Estimated by a model fitted to DFT

a tetragonal Cu₂HgSiTe₄(110)/tetragonal AgAlTe₂(110) stack was studied in surrogate r2SCAN+rVV10, where its work of separation equals 0.64 J/m².

Within surrogate r2SCAN+rVV10, P63/mmc Co(0001) on I41/a AgTcO4(112) (remark: this method failed a lab check: work of separation) is found to have a work of separation of 1.67 J/m².

a trigonal Sb₂Te(0001)/monoclinic As₂Te₃(001) stack was studied in surrogate r2SCAN+rVV10 (remark: this method failed a lab check: work of separation), where its work of separation equals 0.32 J/m².

a tetragonal MnPt(110)/tetragonal CuInS₂(110) stack was studied in surrogate r2SCAN+rVV10 (remark: this method failed a lab check: work of separation), where its work of separation equals 1.64 J/m².

Within surrogate r2SCAN+rVV10, a monoclinic MoO₂(101̄)/orthorhombic BaZnF₄(110) stack (remark: this method failed a lab check: work of separation) is found to have a work of separation of 0.79 J/m².

Within surrogate r2SCAN+rVV10, a cubic MgO(100)/hexagonal AgCoO₂(101̄0) stack is found to have a work of separation of 0.88 J/m².

Within surrogate r2SCAN+rVV10, P63/m Ti3Se4(10-10) on Pm-3m CoAl(111) is found to have a work of separation of 2.65 J/m².

Within surrogate r2SCAN+rVV10, a tetragonal Zr₃Si(110)/tetragonal Pd₄S(100) stack is found to have a work of separation of 4.77 J/m².

P4132 Ta3Al2C(110) on Pm-3m Pd3Sn(110) was studied in surrogate r2SCAN+rVV10, where its work of separation equals 4.66 J/m².

P42/mnm Bi2MgO6(100) on Pnma LaLuO3(100) was studied in surrogate r2SCAN+rVV10, where its work of separation equals 1.95 J/m².

Within surrogate r2SCAN+rVV10, a cubic V(100)/orthorhombic PdP₂O₆(010) stack (remark: this method failed a lab check: work of separation) is found to have a work of separation of 1.9 J/m².

Within surrogate r2SCAN+rVV10, RuAl(110) deposited on GeO₂(100) (rutile structure) (remark: this method failed a lab check: a work of adhesion's change between two substrates) is found to have a work of separation of 1.86 J/m².

Within surrogate r2SCAN+rVV10, an orthorhombic ZrSi₂(010)/cubic Mg₃NF₃(100) stack (remark: this method failed a lab check: work of separation) is found to have a work of separation of 1.1 J/m².

Within surrogate r2SCAN+rVV10, a cubic Mo₃Ge(100)/monoclinic BiVO₄(111̄) stack (remark: this method failed a lab check: work of separation) is found to have a work of separation of 2.09 J/m².

Within surrogate r2SCAN+rVV10, a cubic V(110)/TiSi₂(010) [Cmcm] stack is found to have a work of separation of 5.12 J/m².

a hexagonal YB₂(101̄0)/cubic CsCl(110) stack was studied in surrogate r2SCAN+rVV10 (remark: this method failed a lab check: work of separation), where its work of separation equals 0.73 J/m².